Learned estimates of DFT results for known or invented materials.

PdGa deposited on Ga2AsP(001) / ML-r2SCAN / areal energy density of the interface 1.07 J/m^2
HfW2 deposited on AlSb(110) / ML-r2SCAN / areal energy density of the interface 0.91 J/m^2
HfPt3 deposited on AlGaSb2(110) / ML-r2SCAN / areal energy density of the interface 0.61 J/m^2
Au2Bi deposited on ZnO(0001) / ML-r2SCAN / areal energy density of the interface 0.71 J/m^2
Y2C on ZnO(0001) / ML-r2SCAN / areal energy density of the interface -6.81 J/m^2
RhO2 on 6H-SiC(0001) / ML-r2SCAN / areal energy density of the interface -4.77 J/m^2
Ni2In on BAs(001) / ML-r2SCAN / areal energy density of the interface 0.40 J/m^2
ScB12 deposited on SiGe(001) / ML-r2SCAN / areal energy density of the interface 1.47 J/m^2
Na on GaN(000-1) / ML-r2SCAN / areal energy density of the interface 1.44 J/m^2
CaMg2 deposited on AlSb(001) / ML-r2SCAN / areal energy density of the interface -0.69 J/m^2
IrSi deposited on InGaP2(001) / ML-r2SCAN / areal energy density of the interface 1.26 J/m^2
NiSi2 deposited on ZnO(000-1) / ML-r2SCAN / areal energy density of the interface -1.37 J/m^2